| crystal | functional | remark | ideal work of separation (W_sep) [J/m2] |
|---|---|---|---|
| hexagonal NiSb (0001)/tetragonal LaOF (101) stack | ML-r2SCAN+rVV10 | this method failed a lab check | 1.2 |
| Cmcm YGe(001) on Pnma BaCO3(101) | ML-r2SCAN+rVV10 | this method failed a lab check | 0.7 |
| L21 Co2FeSi (110)/orthorhombic Au2O3 (110) stack | ML-r2SCAN+rVV10 | this method failed a lab check | 4.1 |
| monoclinic Bi2O3 (010)/tetragonal SrMoO4 (001) stack | ML-r2SCAN+rVV10 | this method failed a lab check | 0.5 |
| bcc V (110)/hexagonal MoS2 (0001) stack | ML-r2SCAN+rVV10 | this method failed a lab check | 2.1 |
| orthorhombic GeS (100)/orthorhombic LaYO3 (100) stack | ML-r2SCAN+rVV10 | this method failed a lab check | 0.8 |
| trigonal MgBe2N2 (0001)/sillenite Bi12SiO20 (110) stack | ML-r2SCAN+rVV10 | this method failed a lab check | 0.9 |
| Pbam PbZrO3(100) on I4/mmm TiAl3(001) | ML-r2SCAN+rVV10 | this method failed a lab check | 1.4 |
| Pnma LaScO3(100) on P42/mnm SnO2(101) | ML-r2SCAN+rVV10 | this method failed a lab check | 2.4 |
| C2/m TaAs2(20-1) on Pm-3m MgAu(111) | ML-r2SCAN+rVV10 | this method failed a lab check | 1.8 |
| hcp Os (0001)/rhombohedral LiPb (01-12) stack | ML-r2SCAN+rVV10 | this method failed a lab check | 2.5 |
| orthorhombic PbBr2 (100)/zircon-type HfSiO4 (110) stack | ML-r2SCAN+rVV10 | this method failed a lab check | 0.5 |
| P-3m1 Ni2In3(0001) on P63/mmc V2AlC(0001) | ML-r2SCAN+rVV10 | this method failed a lab check | 3.3 |
| P63/mmc SrIn2P2(0001) on C2/m As2Te3(001) | ML-r2SCAN+rVV10 | this method failed a lab check | 1.1 |
| Fm-3m K2S(110) on C2/m Al2O3(100) | ML-r2SCAN+rVV10 | this method failed a lab check | 0.5 |
| monoclinic Bi2Se3O10 (100)/cubic BaO (100) stack | ML-r2SCAN+rVV10 | this method failed a lab check | 0.7 |
| CrB-type NiB (110)/monoclinic SrBi2O4 (100) stack | ML-r2SCAN+rVV10 | this method failed a lab check | 1.0 |
| TiSi2 (010) (Cmcm)/orthorhombic AlGaN2 (010) [wurtzite (10-10)] stack, coincidence cell 2 | ML-r2SCAN+rVV10 | this method failed a lab check | 2.6 |
| monoclinic Ir4Si5 (001)/cubic MgAl2O4 (100) stack | ML-r2SCAN+rVV10 | this method failed a lab check | 2.5 |
| C15 YRh2 (100)/cubic ZrO2 (111) stack | ML-r2SCAN+rVV10 | this method failed a lab check | 1.8 |
| orthorhombic Pd3B (001)/tetragonal BaTiO3 (100) stack | ML-r2SCAN+rVV10 | this method failed a lab check | 1.5 |
| P63/mmc Mg(0001) on Pnnm CuSe2(101) | ML-r2SCAN+rVV10 | this method failed a lab check | 2.2 |
| orthorhombic Cu2GeTe3 (010)/hexagonal Li3P (0001) stack | ML-r2SCAN+rVV10 | this method failed a lab check | 0.7 |
| P6/mmm ThNi2(0001) on P63/mmc InSe(0001) | ML-r2SCAN+rVV10 | this method failed a lab check | 1.7 |